# Learned estimates of DFT results for known or invented materials

At the ML-r2SCAN+U+rVV10 level, K3Cu2Cl6 (Immm) (remark: without LO-TO splitting) shows a highest optical phonon frequency at Γ of 281 cm^-1.